Predictions of a model fitted to DFT for real and hypothetical materials (not first-principles results).

compound & space group & functional & 550 nm reflectance [%] \\
\hline
Ta3RuCu & Cmcm & ML-r²SCAN & 58.6 \\
Al$_4$CuMn$_3$Mg$_2$ & #115 & ML-r²SCAN & 60.4 \\
AuNi$_3$ScY$_5$ & #8 & ML-r²SCAN & 53.0 \\
Co1 Rh1 Sr2 Zn2 & No. 162 & ML-r²SCAN & 53.5 \\
Mg2PtPb2 & C2/m & ML-r²SCAN & 59.1 \\
Rh$_{20}$Al$_{41}$La$_{15}$Sr$_2$ & #148 & ML-r²SCAN & 51.5 \\
Ni$_6$Co$_7$Ga$_8$In$_7$Ti$_{14}$Zr & #2 & ML-r²SCAN & 55.5 \\
Au$_2$Co$_{16}$AlMg$_3$ & #8 & ML-r²SCAN & 61.3 \\
Sr3Al3Ga4Ni & Imm2 & ML-r²SCAN & 55.4 \\
Au$_3$Rh$_3$Fe$_2$Mg$_4$ & #164 & ML-r²SCAN & 57.4 \\
InCu$_2$Pd$_5$ & #55 & ML-r²SCAN & 61.5 \\
FeCuTe5Pt & P-3m1 & ML-r²SCAN & 64.0 \\
Sr4Ca2La9Ag3Ge12 & P2/m & ML-r²SCAN & 47.1 \\
SrZn3 & Cmcm & ML-r²SCAN & 59.0 \\
Sc$_5$Cr$_{15}$Te$_3$Au$_{16}$Se & #71 & ML-r2SCAN+rVV10 & 49.5 \\
ordered Ba$_{0.25}$Ca$_{0.75}$Zn & #123 & ML-r²SCAN & 59.9 \\